Machine-learning estimates, not calculations

HfO2 in Pca21, 1NN complex of Ca at a site normally held by Hf with an extra Ni atom between lattice sites
functional: ML-estimated HSE06
complex binding energy, Ca_Hf(0) + Ni_i(+2) → Ca_Hf–Ni_i(+2): 1.76 eV

rhombohedral LaAlO3, one Be atom in place of a host Al atom and Sr substituting for La on neighbouring sites
functional: ML-HSE06
binding energy (attraction positive) for Be_Al(-1) + Sr_La(-1) → Be_Al–Sr_La(-2): -0.13 eV

monoclinic ZrO2, In-on-Zr substitution with Ga substituting for Zr as its nearest neighbour
functional: ML-predicted HSE06
neutral-state association energy: 1.36 eV

hafnon, HfSiO4, Lu_Hf-Sn_Si pair
functional: ML-predicted HSE06
reaction energy gain for Lu_Hf(-1) + Sn_Si(-2) → Lu_Hf–Sn_Si(-3): -0.45 eV